Sr7ZrN6 (Pbcn, no. 60), Ni dopant on a Sr site (Ni_Sr) | an ML model of the study of a defect (r2SCAN, against HSE06's band edges) (remark: further charges may be stable) | defect formation energy E_f (E_F at midgap, most favorable chemical potentials): 2.4 eV
WMoS4 (Pmma, no. 51), interstitial H atom (H_i) | an ML model of the study of a defect (r2SCAN+rVV10, against HSE06's band edges) (remark: further charges may be stable) | defect formation energy E_f (E_F at midgap, most favorable chemical potentials): 2.1 eV
LiCd2InS4 (I-42m, no. 121), N dopant on a S site (N_S), in the growth regime where the defect forms most readily | ML-r2SCAN+rVV10 with HSE06 band edges (remark: further charges may be stable) | defect formation energy E^f for a mid-gap Fermi level: 3.2 eV
Bi2TeS2 (R3m, no. 160), F dopant on a S site (F_S), in the growth regime where the defect forms most readily | ML-r2SCAN+rVV10 with HSE06 band edges (remark: further charges may be stable) | defect formation energy E^f for a mid-gap Fermi level: 0.2 eV